Estimates, from a fitted model

# ML-estimated band gap [eV]; ML-estimated Debye temperature [K]; ML-estimated bulk modulus [GPa]
BaP2V2O11: 2.46 430 56
Zn0.8Mg0.2CN2: 4.32 384 73
CdCe2BaS5: 2.31 256 60
Cd0.29TeHg0.71: 0.18 142 41.6
NiBO3 (space group P21/c): 1.51 678 169
Ga5CoSmO10: 3.18 496 183
In0.3Pb0.7S: 1.06 200 48.9
Sr2Ge4Se2H2O17: 4.78 369 61